Estimated by a model fitted to DFT

Calculations on Ga on O's site next to Ge on Si's site in alpha-quartz SiO2 with surrogate HSE06 (remark: shallow levels aren't counted) yield a +3/+2 charge-state transition energy above the VBM of 1.51 eV.
Calculations on a complex of As substituting for Si and S substituting for Si in 4H-SiC with ML-predicted HSE06 yield a defect-pair binding energy for As_Si(+1) + S_Si(0) + e⁻ → As_Si–S_Si(0) of 0.48 eV.
Calculations on a complex of an As atom occupying a Hf site and substitutional Si on the O sublattice in polar orthorhombic HfO2 with ML-HSE06 (remark: shallow levels aren't counted) yield a +3/+1 level below the conduction band minimum of 3.11 eV.
With ML-estimated HSE06, we obtain for Cu at a Ga site next to a Fe_Ga substitution in zinc-blende GaAs (remark: shallow levels aren't counted) an energy of the 0/-1 transition above the valence band top of 0.21 eV.
Calculations on the 1NN complex of Si occupying one Ga site with an extra Be atom between lattice sites in wurtzite GaN with ML-predicted HSE06 yield a binding energy for E_F pinned at the valence band's top of -0.97 eV.
With surrogate HSE06, we obtain for the +1 state of P on interstitial sites in WSe2 (bulk 2H) a kinetic barrier to long-range diffusion of 1.08 eV.
Calculations on the nearest-neighbour configuration of C substituting for Al and the Fe interstitial in α-Al2O3 with estimated HSE06 (remark: shallow levels aren't counted) yield a location of ε(+3/+2) above the valence band edge of 2.89 eV.
Calculations on substitutional Al on the Ge site next to a single Ba atom replacing Ge in rutile GeO2 with ML-HSE06 (remark: shallow levels aren't counted) yield an energy of the +1/0 transition above the valence band top of 0.56 eV.
With ML-HSE06, we obtain for interstitial vanadium next to a molybdenum vacancy defect in 2H-MoS₂ in P6₃/mmc, hexagonal (remark: shallow levels aren't counted) a transition level ε(−2/−1) measured from the VBM of 1.33 eV.
With ML-predicted HSE06, we obtain for a Li_i interstitial beside nitrogen at a silicon site in diamond cubic Si (remark: shallow levels aren't counted) a transition level above valence band (+1/0) of 0.01 eV.
Calculations on Hf on B's site next to Sc on B's site in cubic BN with estimated HSE06 (remark: shallow levels aren't counted) yield a CBM-referenced depth of ε(+1/0) of 1.19 eV.
With estimated HSE06, we obtain for C on N's site next to Sb on Si's site in β-Si3N4 in P63/m a binding energy associated with C_N(0) + Sb_Si(+1) → C_N–Sb_Si(+1) of 0.36 eV.